Estimates, from a fitted model

# ML-estimated Debye temperature [kelvins]; ML-estimated bulk modulus [GPa]; ML-estimated coefficient of thermal conductivity [W/(m K)]; ML-estimated melting point [K]
LaPtMg (P-62m), 200, 74, 13.3, 1535
PbNi₂Tm₂ intermetallic, 216, 87, 23.3, 1433
F3In2Se2, 195, 32.8, 1.44, 931
zirconium iridium sulfide ZrIrS, 325, 183, 9.9, 2048
scandium lead selenide ScPbSe₂, 200, 52, 1.95, 1473
Sr2Mn8Cu3Sb10, 229, 47.4, 2.63, 1145
InCuSe1.1S0.9, 239, 61, 3.90, 1238
ZrNb₂Pt₄ intermetallic, 271, 233, 9.1, 2123
NiTe₅.₆₄Se₀.₃₆O₁₃, 289, 55, 1.58, 1000
Sr₂CuTe₀.₅₃W₀.₄₇O₆, 395, 132, 2.14, 1797
ordered Ba₀.₂₅Sr₀.₇₅MnO₃, 464, 125, 2.51, 1805
vanadium ruthenium phosphide VRuP, 482, 221, 9.9, 1931
aluminum chromium antimonide Al₀.₁Cr₀.₉Sb, 310, 79, 5.1, 1283
Rh0.82Ru0.18, 483, 271, 113, 2077
HoVCr, 238, 77, 4.74, 1384
manganese gadolinium gold selenide MnGdAuSe₃, 178, 55, 0.86, 1342
silver platinum vanadium oxide AgPtVO₆, 313, 101, 6.0, 1108
terbium ruthenate (Tb₂Ru₂O₇), 475, 197, 3.93, 2017
ZrFe2Ge2, 386, 152, 4.88, 1626
Cu₂.₉₈Ba₀.₀₂PS₄, 344, 90, 2.15, 1142
ScErTe4, 203, 52, 13.1, 1530
Nd₂SnAu₅ intermetallic, 171, 97, 14.1, 1422
Au0.02Fe0.98 (Fm-3m), 444, 158, 65, 1698
LuNi7Au3, 286, 167, 26.6, 1556
cesium zinc trifluoride (CsZnF₃), 272, 43.3, 2.01, 991
cobalt nickel vanadium selenide Co₀.₃₄Ni₀.₅₁V₂Se₄ (C2/m), 273, 82, 1.98, 1295
As12 Eu3 Fe6 Ga2 Sr6, 244, 50, 1.59, 1450
Lu1 Pt5 Sb2, 188, 166, 8.4, 1652
HfBe₁₃Sn₂Os intermetallic, 541, 130, 19.3, 1790
strontium gallium rhodium germanide SrGa₀.₅₈Rh₀.₄₂Ge, 279, 55, 11.1, 1351
BaTa2N5, 333, 130, 4.45, 1793
Cu4 Sb1 Yb1, 244, 100, 21.2, 1281